Estimates from a network trained on simulations (not calculations)

[ML-hybrid DFT (HSE06)] Sn2Ge2ClF7 in C2: predicted band gap = 4.6 eV
[an ML model of an optimally tuned hybrid with spin-orbit coupling] ordered Zn0.25Mg0.75Se in R3m: predicted band gap = 3.8 eV
[ML-hybrid DFT (HSE06)] NiGa2V3Gd3O18 in R-3m: predicted band gap = 2.0 eV
[ML-hybrid DFT (HSE06)] Pb2(BrO3)(PO4) in P21/c: predicted band gap = 4.0 eV
[ML-hybrid DFT (HSE06)] HgAg2GeS4 in Pmn21: predicted band gap = 1.3 eV
[ML-hybrid DFT (HSE06)] Nb3VO6(SO4)4 in P2: predicted band gap = 3.1 eV
[ML-hybrid DFT (HSE06)] Ca6Sc3Ge11Ir13 in I4/mmm: predicted band gap = 0.0 eV
[ML-HSE06+D3] In12SnSi11O36 in P3m1: predicted band gap = 3.4 eV